Predictions of a model fitted to DFT for materials that may not exist

ML-r²SCAN predicts that Ca7ScS8F8 (C2/m) has a r2SCAN-BTE orientationally averaged lattice thermal conductivity at room temperature in the isotopically pure limit of 2.51 W/(m·K).